# Learned estimates of DFT results

With ML-r²SCAN, we obtain for amorphous SiO2/HfO2 with a mixed-oxide dipole layer (75% Nd, 25% Ga) (remark: a learned potential made the glass; this method failed a lab check; the HfO2 is largely crystalline) a ΔVth of -0.461 V.
Calculations on amorphous SiO2/HfO2 with a mixed-oxide dipole layer (75% Ta, 25% Y) with ML-r²SCAN (remark: a learned potential made the glass; this method failed a lab check; the HfO2 is largely crystalline) yield a ΔVth of -0.167 V.
With ML-r²SCAN, we obtain for an amorphous SiO2/HfO2 stack with an oxide layer whose cations are 50% niobium and 50% sodium at a combined areal density of 10.9×10¹⁴ cm⁻² (remark: a learned potential made the glass; this method failed a lab check; the HfO2 is largely crystalline) a ΔVth of -1.022 V.
With ML-r²SCAN, we obtain for amorphous SiO2/HfO2 with a mixed-oxide dipole layer (75% Y, 25% Te) (remark: a learned potential made the glass; this method failed a lab check; the HfO2 is largely crystalline) a ΔVth of -0.432 V.
With ML-r²SCAN, we obtain for an amorphous SiO2/HfO2 stack with an oxide layer whose cations are 50% potassium and 50% carbon at a combined areal density of 3.6×10¹⁴ cm⁻² (remark: a learned potential made the glass; this method failed a lab check; the HfO2 is largely crystalline) a ΔVth of -1.409 V.
Calculations on amorphous SiO2/HfO2 with an oxide layer of 75% Ca and 25% Sm with ML-r²SCAN (remark: a learned potential made the glass; this method failed a lab check; the HfO2 is largely crystalline) yield a ΔVth of -0.793 V.
Calculations on amorphous SiO2/HfO2 with a mixed-oxide dipole layer (75% Nb, 25% Ra) with ML-r²SCAN (remark: a learned potential made the glass; this method failed a lab check; the HfO2 is largely crystalline) yield a ΔVth of -0.558 V.
With ML-r²SCAN, we obtain for amorphous SiO2/HfO2 with a mixed-oxide dipole layer (75% Ti, 25% Gd) (remark: a learned potential made the glass; this method failed a lab check; the HfO2 is largely crystalline) a ΔVth of -0.142 V.
Calculations on amorphous SiO2/HfO2 with a mixed-oxide dipole layer (75% Ac, 25% Y) with ML-r²SCAN (remark: a learned potential made the glass; this method failed a lab check; the HfO2 is largely crystalline) yield a ΔVth of -0.562 V.
With ML-r²SCAN, we obtain for an amorphous SiO2/HfO2 stack with an oxide layer whose cations are 50% terbium and 50% cerium at a combined areal density of 3.6×10¹⁴ cm⁻² (remark: a learned potential made the glass; this method failed a lab check; the HfO2 is largely crystalline) a ΔVth of -0.456 V.
With ML-r²SCAN, we obtain for amorphous SiO2/HfO2 with a mixed-oxide dipole layer (75% Ce, 25% Be) (remark: a learned potential made the glass; this method failed a lab check; the HfO2 is largely crystalline) a ΔVth of -0.424 V.
Calculations on amorphous SiO2/HfO2 with an oxide layer of 75% Al and 25% Ag with ML-r²SCAN (remark: a learned potential made the glass; this method failed a lab check; the HfO2 is largely crystalline) yield a ΔVth of -0.351 V.
Calculations on amorphous SiO2/HfO2 with a mixed-oxide dipole layer (50% C, 50% Li) with ML-r²SCAN (remark: a learned potential made the glass; this method failed a lab check; the HfO2 is largely crystalline) yield a ΔVth of -0.936 V.
With ML-r²SCAN, we obtain for amorphous SiO2/HfO2 with a mixed-oxide dipole layer (50% Ba, 50% Yb) (remark: a learned potential made the glass; this method failed a lab check; the HfO2 is largely crystalline) a ΔVth of -0.917 V.
With ML-r²SCAN, we obtain for amorphous SiO2/HfO2 with a mixed-oxide dipole layer (50% Eu, 50% P) (remark: a learned potential made the glass; this method failed a lab check; the HfO2 is largely crystalline) a ΔVth of -0.412 V.
With ML-r²SCAN, we obtain for amorphous SiO2/HfO2 with a mixed-oxide dipole layer (75% Pb, 25% Ge) (remark: a learned potential made the glass; this method failed a lab check; the HfO2 is largely crystalline) a ΔVth of -0.790 V.
With ML-r²SCAN, we obtain for amorphous SiO2/HfO2 with an oxide layer of 75% P and 25% Li (remark: a learned potential made the glass; this method failed a lab check; the HfO2 is largely crystalline) a ΔVth of -0.706 V.
With ML-r²SCAN, we obtain for amorphous SiO2/HfO2 with an oxide layer of 50% Tc and 50% Te (remark: a learned potential made the glass; this method failed a lab check; the HfO2 is largely crystalline) a ΔVth of -0.484 V.
With ML-r²SCAN, we obtain for amorphous SiO2/HfO2 with a mixed-oxide dipole layer (75% Zr, 25% P) (remark: a learned potential made the glass; this method failed a lab check; the HfO2 is largely crystalline) a ΔVth of -0.179 V.
With ML-r²SCAN, we obtain for amorphous SiO2/HfO2 with a mixed-oxide dipole layer (75% Ac, 25% In) (remark: a learned potential made the glass; this method failed a lab check; the HfO2 is largely crystalline) a ΔVth of -0.548 V.
With ML-r²SCAN, we obtain for amorphous SiO2/HfO2 with a mixed-oxide dipole layer (75% Ce, 25% Ac) (remark: a learned potential made the glass; this method failed a lab check; the HfO2 is largely crystalline) a ΔVth of -0.512 V.
Calculations on amorphous SiO2/HfO2 with a mixed-oxide dipole layer (75% Gd, 25% Y) with ML-r²SCAN (remark: a learned potential made the glass; this method failed a lab check; the HfO2 is largely crystalline) yield a ΔVth of -0.439 V.
With ML-r²SCAN, we obtain for amorphous SiO2/HfO2 with an oxide layer of 75% Pb and 25% P (remark: a learned potential made the glass; this method failed a lab check; the HfO2 is largely crystalline) a ΔVth of -0.856 V.
Calculations on the a-SiO2/a-HfO2 interface with YO_x interlayer (Y dose 10.9×10¹⁴ cm⁻²) with ML-r²SCAN (remark: a learned potential made the glass; this method failed a lab check; the HfO2 is largely crystalline) yield a ΔVth of -0.389 V.